Machine-learning estimates, not calculations

Task: estimate the ML-predicted r²SCAN+rVV10 result for Pm-3m TmAu(110) on R-3c Ga2O3(0001) (remark: this method failed a lab check: work of separation).
Answer: W_sep 2.4 J m⁻²

Q: What does ML-predicted r²SCAN+rVV10 give for a bcc W (110)/fcc Au (110) stack?
A: The W_sep is 3.41 J m⁻².

Task: estimate the ML-predicted r²SCAN+rVV10 result for a cubic BeSe (110)/sillenite Bi₁₂SiO₂₀ (110) stack.
Answer: W_sep 1.2 J m⁻²

Task: estimate the ML-predicted r²SCAN+rVV10 result for a L12 NbIr₃ (110)/tetragonal CuInS₂ (110) stack (remark: this method failed a lab check: work of separation).
Answer: W_sep 2.84 J m⁻²

Q: What does ML-predicted r²SCAN+rVV10 give for a L21 Co₂FeAl (110)/cubic Pd₃Sn (110) stack?
A: The W_sep is 3.75 J m⁻².

Q: What does ML-predicted r²SCAN+rVV10 give for the orthorhombic perovskite-structured LaInO₃ (010)/Cd (0001) interface (remark: this method failed a lab check: a work of adhesion's change between two substrates)?
A: The W_sep is 1.8 J m⁻².

Task: estimate the ML-predicted r²SCAN+rVV10 result for Fm-3m Pt(111) on I4/mcm Pt3Ge(211).
Answer: W_sep 3.31 J m⁻²

Q: What does ML-predicted r²SCAN+rVV10 give for a cubic YPt₃ (100)/antifluorite K₂Te (111) stack (remark: this method failed a lab check: work of separation)?
A: The W_sep is 1.12 J m⁻².

Q: What does ML-predicted r²SCAN+rVV10 give for Pmmn Cu3Sn(021) on Pm-3m PrMg(100)?
A: The W_sep is 2.36 J m⁻².

Task: estimate the ML-predicted r²SCAN+rVV10 result for an orthorhombic Y₄C₅ (110)/trigonal HfSe₂ (0001) stack (remark: this method failed a lab check: work of separation).
Answer: W_sep 1.05 J m⁻²

Task: estimate the ML-predicted r²SCAN+rVV10 result for the La-ended X1 oxyorthosilicate-structured La₂SiO₅ (010)/Be (0001) interface (remark: this method failed a lab check: a work of adhesion's change between two substrates).
Answer: W_sep 0.89 J m⁻²

Task: estimate the ML-predicted r²SCAN+rVV10 result for a cubic Nb₃Sn (110)/rhombohedral B₆As (10-11) stack (remark: this method failed a lab check: work of separation).
Answer: W_sep 5.2 J m⁻²

Task: estimate the ML-predicted r²SCAN+rVV10 result for a cubic Fe (110)/β-BaCu₄S₃ (021) stack (remark: this method failed a lab check: work of separation).
Answer: W_sep 2.24 J m⁻²

Task: estimate the ML-predicted r²SCAN+rVV10 result for a kagome CoSn (0001)/hexagonal Cr₂AlC (0001) stack.
Answer: W_sep 4.96 J m⁻²

Task: estimate the ML-predicted r²SCAN+rVV10 result for P-3m1 Hf2N2S(0001) on R-3m Ca2Pt3O8(0001).
Answer: W_sep 0.55 J m⁻²

Task: estimate the ML-predicted r²SCAN+rVV10 result for a CsCl-type TmTl (100)/monoclinic MoO₂ (100) stack.
Answer: W_sep 3.65 J m⁻²